Crystal & Space group & Theory & Smallest principal Drude plasma energy ħω_p [eV] \\
\hline
indium boride (In$_3$B$_4$) & Pmmm & ML-r2SCAN & 4.36 \\